Estimates for ideal, clean interfaces

Within estimated r2SCAN+rVV10, trigonal zirconium disulfide (0001)/monoclinic niobium pentoxide (001) is found to have an ideal work of separation (W_sep) of 0.2 J/m².
Within estimated r2SCAN+rVV10, cubic scandium arsenide (100)/perovskite yttrium scandate (001) (remark: this method failed a lab check: work of separation) is found to have an ideal work of separation (W_sep) of 1.4 J/m².
Within estimated r2SCAN+rVV10, bcc tantalum(110)/orthorhombic Ag2BaSnS4(001) (remark: this method failed a lab check: work of separation) is found to have an ideal work of separation (W_sep) of 2.9 J/m².
Fm-3m Na2Te(111) on I-42m Cu2CdSiTe4(001) was studied in estimated r2SCAN+rVV10, where its ideal work of separation (W_sep) equals 0.4 J/m².
Cmcm NbB(001) on P63/mcm Y5Ge3(10-10) was studied in estimated r2SCAN+rVV10, where its ideal work of separation (W_sep) equals 3.3 J/m².
cubic niobium-tin(110)/hexagonal Ti2AlC(0001) was studied in estimated r2SCAN+rVV10, where its ideal work of separation (W_sep) equals 4 J/m².
L12 ScRh3(100)/fcc silver(100) was studied in estimated r2SCAN+rVV10, where its ideal work of separation (W_sep) equals 3 J/m².
rock-salt neodymium monotelluride (100)/titanium disilicide (010) [Cmcm] was studied in estimated r2SCAN+rVV10, where its ideal work of separation (W_sep) equals 1.8 J/m².
Fm-3m CdF2(110) on P63mc ZnO(11-20) was studied in estimated r2SCAN+rVV10, where its ideal work of separation (W_sep) equals 1 J/m².
Within estimated r2SCAN+rVV10, cubic strontium zirconate (100)/rock-salt lithium fluoride (100) is found to have an ideal work of separation (W_sep) of 1.1 J/m².
Within estimated r2SCAN+rVV10, tetragonal ditantalum boride (001)/tetragonal thorium oxyselenide (001) (remark: this method failed a lab check: work of separation) is found to have an ideal work of separation (W_sep) of 2.3 J/m².
cubic V3Sn(100)/tetragonal silver hexafluorotantalate (001) was studied in estimated r2SCAN+rVV10 (remark: this method failed a lab check: work of separation), where its ideal work of separation (W_sep) equals 1.8 J/m².
orthorhombic Cu2SnTe3(010)/C15 YNi2(100) was studied in estimated r2SCAN+rVV10, where its ideal work of separation (W_sep) equals 2.6 J/m².
bcc molybdenum(100)/rutile iridium oxide (101) was studied in estimated r2SCAN+rVV10, where its ideal work of separation (W_sep) equals 4.6 J/m².
Within estimated r2SCAN+rVV10, CsCl-type PrCd(100)/tetragonal copper zinc germanium selenide (101) (remark: this method failed a lab check: work of separation) is found to have an ideal work of separation (W_sep) of 3.1 J/m².
Within estimated r2SCAN+rVV10, CuPd(110) bonded to vanadium carbide (110) (rock salt type) (remark: this method has passed no lab check, and failed one on pairs that react) is found to have a separation work of 3.9 J/m².
rhombohedral TiNb3O6(10-11)/chalcopyrite-type CuPN2(110) was studied in estimated r2SCAN+rVV10, where its ideal work of separation (W_sep) equals 1.5 J/m².
Within estimated r2SCAN+rVV10, orthorhombic platinum digermanide (101)/cubic Sc3InN(100) is found to have an ideal work of separation (W_sep) of 3.2 J/m².
I4/mmm MoSi2(001) on P42/mnm SnO2(100) was studied in estimated r2SCAN+rVV10 (remark: this method failed a lab check: work of separation), where its ideal work of separation (W_sep) equals 2.1 J/m².
Within estimated r2SCAN+rVV10, Fm-3m TiC(100) on Pnma IrSi(010) is found to have an ideal work of separation (W_sep) of 2.6 J/m².
Within estimated r2SCAN+rVV10, Fm-3m InTe(100) on I-43m Ca4Al6O13(100) (remark: this method failed a lab check: work of separation) is found to have an ideal work of separation (W_sep) of 0.6 J/m².
P63/mmc Co(0001) on I-43d Sc4C3(110) was studied in estimated r2SCAN+rVV10 (remark: this method failed a lab check: work of separation), where its ideal work of separation (W_sep) equals 3 J/m².
cubic magnesium aluminate (110)/rhombohedral sodium yttrium sulfide (10-14) was studied in estimated r2SCAN+rVV10, where its ideal work of separation (W_sep) equals 1.2 J/m².
orthorhombic Ir3Si4(100)/orthorhombic cobalt digermanide (201) was studied in estimated r2SCAN+rVV10, where its ideal work of separation (W_sep) equals 2.7 J/m².
silver(001) bonded to scandium diboride (10−11) (aluminium diboride type) was studied in estimated r2SCAN+rVV10 (remark: this method has passed no lab check, and failed one on pairs that react), where its separation work equals 2.2 J/m².
tetragonal tungsten disilicide (001)/fcc palladium(111) was studied in estimated r2SCAN+rVV10, where its ideal work of separation (W_sep) equals 4.9 J/m².
I4/mcm Mo5Ge3(100) on P42/mnm SnO2(100) was studied in estimated r2SCAN+rVV10 (remark: this method failed a lab check: work of separation), where its ideal work of separation (W_sep) equals 1.8 J/m².
Within estimated r2SCAN+rVV10, orthorhombic magnesium silicon nitride (100)/tetragonal copper gallium sulfide (101) is found to have an ideal work of separation (W_sep) of 1.4 J/m².
tetragonal indium bismuthide (102)/tetragonal pentatungsten trisilicide (101) was studied in estimated r2SCAN+rVV10, where its ideal work of separation (W_sep) equals 2.1 J/m².
hexagonal LiPd(10-10)/half-Heusler niobium iron antimonide (100) was studied in estimated r2SCAN+rVV10 (remark: this method failed a lab check: work of separation), where its ideal work of separation (W_sep) equals 2.8 J/m².
I4/mmm Ca4P2O(101) on I4/mmm Tb2O2Te(101) was studied in estimated r2SCAN+rVV10, where its ideal work of separation (W_sep) equals 1.3 J/m².
Within estimated r2SCAN+rVV10, I4/mcm W2B(211) on Fm-3m CaSe(100) (remark: this method failed a lab check: work of separation) is found to have an ideal work of separation (W_sep) of 1.4 J/m².